At the ML-r2SCAN with HSE06's shift level, amorphous Al₀.₆₄Ba₀.₂Si₀.₁₆O₁.₄₈ (remark: a learned potential made the glass; this method failed a lab check) shows an estimated optical band gap (Tauc) of 5.8 eV.
At the ML-r2SCAN with HSE06's shift level, amorphous Ge₀.₂₉As₀.₂Te₀.₅₁ (remark: a learned potential made the glass; this method failed a lab check) shows an estimated optical band gap (Tauc) of 0.6 eV.
At the ML-r2SCAN with HSE06's shift level, amorphous Ti₀.₉₁Ge₀.₀₉O₂ (remark: a learned potential made the glass; this method failed a lab check) shows an estimated optical band gap (Tauc) of 4.0 eV.
At the ML-r2SCAN with HSE06's shift level, amorphous Ge₀.₃₈Nb₀.₂₉Te₀.₁₈Ti₀.₁₅O₂.₁₅ (remark: a learned potential made the glass; this method failed a lab check) shows an estimated optical band gap (Tauc) of 4.1 eV.
According to ML-r2SCAN with HSE06's shift, amorphous silicon yttrium barium oxynitride (Y/(Si+Y+Ba) = 0.32, Ba/(Si+Y+Ba) = 0.1, N/(N+O) = 0.1) (remark: a learned potential made the glass; this method failed a lab check) has an estimated optical band gap (Tauc) of 5.5 eV.
At the ML-r2SCAN with HSE06's shift level, amorphous Ta₀.₆₄Ti₀.₂₃W₀.₁₃O₂.₄₅ (remark: a learned potential made the glass; this method failed a lab check) shows an estimated optical band gap (Tauc) of 4.2 eV.
At the ML-r2SCAN with HSE06's shift level, amorphous Ti₀.₄₆Lu₀.₃₃Si₀.₂₁O₁.₈₃ (remark: a learned potential made the glass; this method failed a lab check) shows an estimated optical band gap (Tauc) of 4.3 eV.
According to ML-r2SCAN with HSE06's shift, amorphous Si₀.₈₅Mg₀.₀₇Al₀.₀₈O₁.₈₉ (remark: a learned potential made the glass; this method failed a lab check) has an estimated optical band gap (Tauc) of 7.1 eV.
At the ML-r2SCAN with HSE06's shift level, amorphous Ti75Ni25 oxide (remark: a learned potential made the glass; this method failed a lab check) shows an estimated optical band gap (Tauc) of 3.9 eV.
At the ML-r2SCAN with HSE06's shift level, amorphous Ta60Y23La17 oxide (remark: a learned potential made the glass; this method failed a lab check) shows an estimated optical band gap (Tauc) of 4.9 eV.
At the ML-r2SCAN with HSE06's shift level, amorphous In₀.₁₅Si₀.₂Te₀.₆₅ (remark: a learned potential made the glass; this method failed a lab check) shows an estimated optical band gap (Tauc) of 1.1 eV.
According to ML-r2SCAN with HSE06's shift, amorphous hafnium tantalum silicon oxynitride (Ta/(Hf+Ta+Si) = 0.4, Si/(Hf+Ta+Si) = 0.18, N/(N+O) = 0.28) (remark: a learned potential made the glass; this method failed a lab check) has an estimated optical band gap (Tauc) of 3.7 eV.
At the ML-r2SCAN with HSE06's shift level, amorphous silicon barium aluminum oxynitride (Ba/(Si+Ba+Al) = 0.1, Al/(Si+Ba+Al) = 0.07, N/(N+O) = 0.2) (remark: a learned potential made the glass; this method failed a lab check) shows an estimated optical band gap (Tauc) of 5.7 eV.
According to ML-r2SCAN with HSE06's shift, amorphous Ti₀.₆₈Hf₀.₂₄Ba₀.₀₈O₁.₉₂ (remark: a learned potential made the glass; this method failed a lab check) has an estimated optical band gap (Tauc) of 4.2 eV.
According to ML-r2SCAN with HSE06's shift, amorphous Al₀.₅₈Hf₀.₁₇Y₀.₁₄Si₀.₁₁O₁.₆₄ (remark: a learned potential made the glass; this method failed a lab check) has an estimated optical band gap (Tauc) of 6.0 eV.
At the ML-r2SCAN with HSE06's shift level, amorphous Si₀.₄₂B₀.₄Zr₀.₁₈O₁.₈ (remark: a learned potential made the glass; this method failed a lab check) shows an estimated optical band gap (Tauc) of 6.0 eV.